Estimates for ideal, clean interfaces

HoRh (100) deposited on MgGeP2 (110); ML-r2SCAN+rVV10 (remark: this method failed a lab check: work of separation); work of separation: 3.23 J/m²
C2/m Al2O3(100) on I4/mcm AgAuF4(100); ML-r2SCAN+rVV10; work of separation: 0.57 J/m²
Pnma IrSi(011) on P63/mmc Ta2GaC(0001); ML-r2SCAN+rVV10; work of separation: 4.52 J/m²
MoP (10-10) deposited on Hf2N2S (01-11); ML-r2SCAN+rVV10 (remark: this method failed a lab check: work of separation); work of separation: 1.04 J/m²
bcc W (110) deposited on YbIn (111); ML-r2SCAN+rVV10; work of separation: 2.99 J/m²
SiTe2 (0001) deposited on ZrSi (001); ML-r2SCAN+rVV10; work of separation: 1.61 J/m²
Li3PO4 (010) covered by W (110); ML-r2SCAN+rVV10 (remark: this method failed a lab check: a work of adhesion's change between two substrates); work of separation: 0.69 J/m²
NbC (100) deposited on ThSiO4 (110); ML-r2SCAN+rVV10 (remark: this method failed a lab check: work of separation); work of separation: 1.05 J/m²
Cr2AlC (0001) deposited on HfW2 (100); ML-r2SCAN+rVV10; work of separation: 5.06 J/m²
PbO (001) covered by Pd (111); ML-r2SCAN+rVV10 (remark: this method failed a lab check: a work of adhesion's change between two substrates); work of separation: 1.32 J/m²
AgScO2 (01-12) deposited on AlSb (110); ML-r2SCAN+rVV10; work of separation: 0.64 J/m²
LuNbO4 (010) deposited on CaZn2P2 (0001); ML-r2SCAN+rVV10; work of separation: 0.6 J/m²
B-terminated YB2 (0001) covered by Na (110); ML-r2SCAN+rVV10 (remark: this method has passed no lab check, and failed one on pairs that react); work of separation: 2.47 J/m²
Fm-3m NbN(100) on P41212 Ti5Si4(001); ML-r2SCAN+rVV10; work of separation: 2.55 J/m²
P-6m2 NbN(10-10) on I4/mmm TaNi2(001); ML-r2SCAN+rVV10; work of separation: 3.15 J/m²
WB2 (10-12) deposited on MnF2 (101); ML-r2SCAN+rVV10 (remark: this method failed a lab check: work of separation); work of separation: 1.43 J/m²
LaRh2 (111) deposited on cubic ZrO2 (111); ML-r2SCAN+rVV10 (remark: this method failed a lab check: work of separation); work of separation: 1.57 J/m²
MoP (0001) deposited on HfRu (100); ML-r2SCAN+rVV10; work of separation: 5.02 J/m²
Pt2Ge3 (201) deposited on PrH2 (111); ML-r2SCAN+rVV10; work of separation: 1.95 J/m²
GaS (0001) deposited on CaCrO4 (110); ML-r2SCAN+rVV10; work of separation: 0.25 J/m²
MnAl (201) deposited on Nb3Pt (100); ML-r2SCAN+rVV10; work of separation: 3.91 J/m²
CoGe (100) deposited on MoP (0001); ML-r2SCAN+rVV10; work of separation: 4.05 J/m²
Pm-3m TmAu(110) on Fm-3m SrCl2(111); ML-r2SCAN+rVV10 (remark: this method failed a lab check: work of separation); work of separation: 0.57 J/m²
Be (0001) deposited on Ag3AsS4 (010); ML-r2SCAN+rVV10 (remark: this method failed a lab check: work of separation); work of separation: 1.46 J/m²
BaF2 (110) covered by Ti (0001); ML-r2SCAN+rVV10 (remark: this method failed a lab check: a work of adhesion's change between two substrates); work of separation: 0.91 J/m²
ZrSiS (001) deposited on BiGaO3 (100); ML-r2SCAN+rVV10 (remark: this method failed a lab check: work of separation); work of separation: 0.5 J/m²
HfSi2 (101) covered by Zr (0001); ML-r2SCAN+rVV10 (remark: this method has passed no lab check, and failed one on pairs that react); work of separation: 3.46 J/m²
Ir2P (110) deposited on NiTe2 (0001); ML-r2SCAN+rVV10; work of separation: 1.7 J/m²
Nb (110) deposited on Ta3N5 (110); ML-r2SCAN+rVV10 (remark: this method failed a lab check: work of separation); work of separation: 3.2 J/m²
BaAg5 (0001) deposited on Pt3Te4 (0001); ML-r2SCAN+rVV10; work of separation: 1.09 J/m²
Ti2AlN (10-10) deposited on MgF2 (110); ML-r2SCAN+rVV10 (remark: this method failed a lab check: work of separation); work of separation: 0.87 J/m²
P-3m1 Ta2C(10-10) on P63/mmc V2GaC(0001); ML-r2SCAN+rVV10; work of separation: 6.13 J/m²